Estimates, from a fitted model

For each compound: ML-estimated band-gap energy [eV]; ML-estimated Debye θ [K]
I7O5F11 | 2.98 171
SrAs2 | 0.90 243
InP0.91Bi0.09 | 0.97 275
DyRb2Cl5 | 6.36 166
Fe1.04Te0.94Se0.06 [#129] | 0.50 188
Mg0.12Mn0.88SnN2 | 1.70 463
GeSbO2Cl | 3.20 230
IFe2BrO2 | 1.83 215
Ta4Cu2S0.22O10.78 [#15] | 2.48 365
NaIn0.9Ga0.1SnS4 | 2.51 201
Cs3In1.32Bi0.68Cl9 | 3.40 154
B3PO6 | 6.87 427
TlHfYbS4 [#74] | 1.72 191
SnCrBO4 | 2.22 457
TlAlTe2 | 1.27 153
SnRbSb [#186] | 0.49 171
GaAl4KBa4Se12 | 2.93 191
Rb2Dy3Y2ScS10 | 2.27 269
P4SnS7 | 2.29 224
As0.12P0.88 | 0.24 300
NaSrP | 1.70 332
Zr2Ca3O5F4 | 5.78 508
AgSnOF | 2.44 188
Sn3CoP3 | 0.48 352
Sm3IrO7 | 0.66 387
SrBr0.15I1.85 | 5.30 143
Cs0.8K0.2Cl | 7.92 168
InZnTmO4 | 3.71 409
Ca0.75Sr0.25CuP | 1.54 392
Mg0.4Mn0.6GeN2 | 2.72 567
PtCs6O4 | 1.46 140
Tl2CdSn0.8Ge0.2Te4 | 0.65 128